Estimates, from a fitted model

For each compound: ML-estimated Debye temperature [K]; ML-estimated atomic volume Ω [Å³]; ML-estimated melting point [K]
Al2Rh: 470, 14.73, 1669
ZrNbCrN<sub>3</sub>: 600, 10.54, 2237
Gd3Nb3Cd2Te2Se12: 200, 25.4, 1357
CaCo<sub>1.85</sub>Fe<sub>0.15</sub>P<sub>2</sub> [#139]: 410, 14.37, 1534
Ta0.71Ru0.29: 330, 16.56, 2508
BaCo<sub>2</sub>Sb<sub>2</sub>: 250, 22.9, 1384
TiPdAs: 300, 15.43, 1623
NaSr<sub>3</sub>Mn<sub>7</sub>As<sub>7</sub>: 260, 22.6, 1554
Rb<sub>2</sub>BaSiSe<sub>2</sub>S<sub>2</sub>: 180, 30.7, 1181
Lu<sub>2</sub>H<sub>6</sub>C<sub>3</sub>N<sub>8</sub>: 330, 10.86, 969
CrZnAs: 290, 16.04, 1213
Lu2Be12FeB4Ir6: 440, 10.62, 1901
Ge<sub>5</sub>Fe<sub>3</sub>Rh<sub>2</sub>: 350, 13.97, 1234
Na<sub>3</sub>GdSb<sub>2</sub>: 230, 27.9, 1236
Ta1.03Te0.03S1.97: 240, 19.64, 1648
LaCu<sub>0.4</sub>Te<sub>1.9</sub>S<sub>0.1</sub>: 210, 29.5, 1527